At the ML-GW (G0W0@r2SCAN) level, MgAs2F12 (space group P-1) shows a predicted energy band gap of 10.65 eV.
According to ML-r2SCAN, amorphous SiO2/HfO2 with an oxide layer of 50% Gd and 50% Dy (remark: a learned potential made the glass; this method failed a lab check; the HfO2 is largely crystalline) has a ΔV_th of -0.414 V.
According to ML-HSE06, BiBO3 (bismuth orthoborate) (space group R3c) has a clamped-ion dielectric permittivity ε(∞) of 4.33.
At the ML-HSE06+SOC level, the junction between Si0.0625Ge0.9375 and Si0.875Ge0.125, pseudomorphic on Si0.25Ge0.75(001) (remark: this method failed a lab check) shows a band offset CBM(Si0.875Ge0.125) − CBM(Si0.0625Ge0.9375) of -0.65 eV.
At the ML-r2SCAN+rVV10 level, monolayer ZrSe2 on Ir(111) shows an energy per unit area to separate the interface into unrelaxed slabs of 1.40 J m⁻².
According to an ML model of a dielectric-dependent hybrid+SOC, the junction between La0.5Y0.5Al0.5Sc0.5O3 and sodium antimonate, pseudomorphic on LaGaO3(001) (remark: this method failed a lab check) has a band offset CBM(NaSbO3) − CBM(La0.5Y0.5Al0.5Sc0.5O3) of -3.88 eV.
According to ML-r2SCAN, TeSeO (10-1) (space group P21) has an ionization energy of 5.64 eV.
At the ML-r2SCAN+rVV10 with HSE06 band edges level, an orthorhombic BiTi8O7 (010) contact to hexagonal chromium disilicide (10-10) (remark: this method failed a lab check) shows an electron barrier height of 1.05 eV.
According to ML-r2SCAN+U, Pb2ThO4 (lead thorium oxide) (space group I4/mmm) has an effective mass of a hole (m*_h) of 0.97 m_0.
According to ML-r2SCAN, Na2MgGeO4 (-111) (space group P-1) has an ionization energy of 5.34 eV.
At the ML-r2SCAN+rVV10 level, non-crystalline La0.51Zr0.31Al0.18O1.655 (remark: a learned potential made the glass) shows a mass per unit volume of 5.59 g/cm³.
At the ML-r2SCAN level, Zn4GeTe2 (space group I-42d) shows an optical dielectric constant calculated with r2SCAN of 13.8.
According to ML-r2SCAN and r2SCAN+rVV10, BaSiAs2 (space group I-42d) has a clamped-ion dielectric permittivity ε(∞) of 10.0.
At the ML-r2SCAN level, RbZnP (space group Pm-3) shows an isotopically pure average lattice thermal conductivity at 300 K (r2SCAN, BTE) of 2.84 W m-1 K-1.
According to ML-HSE06, C8H8Br2HgN2S2 (space group P-1) has a predicted energy band gap of 3.59 eV.
At the ML-HSE06 level, Bi4Sb2O9 (11-1) (space group C2/c) (from the bulk band edges) shows an ionization energy of 5.37 eV.
At the ML-r2SCAN level, non-crystalline Si0.43Y0.32La0.12Mg0.13O1.65 (remark: a learned potential made the glass) shows a predicted bandgap with tail states of 4.51 eV.
According to ML-r2SCAN, Zr5Si3 on top of boron phosphide (110) has an interface energy E_int of 1.00 J m⁻².
At the ML-r2SCAN+rVV10 level, amorphous Sr49In32Au19 oxide (remark: a learned potential made the glass) shows a mass per unit volume of 5.99 g/cm³.
At the ML-r2SCAN+rVV10 level, the V-terminated trivanadium silicide (111) (A15 structure)–thallium (0001) interface (remark: this method failed a lab check) shows a work of separation W_sep of 1.93 J m⁻².
According to ML-HSE06, RbNaGeF6 (space group P312) has a predicted energy band gap of 8.51 eV.
At the ML-r2SCAN level, ZrCr2 on In2AsP(110) shows an interface energy E_int of -0.28 J m⁻².
At the ML-r2SCAN+rVV10 level, Ag3ScIn2Te6 (silver scandium indium telluride) (space group I-42d) shows a predicted energy band gap of 1.21 eV.
At the ML-HSE06+SOC level, the junction between germanium and In0.0625Ga0.9375As0.9375P0.0625, pseudomorphic on Ge(001) (remark: this method failed a lab check) shows a band offset CBM(In0.0625Ga0.9375As0.9375P0.0625) − CBM(Ge) of -0.06 eV.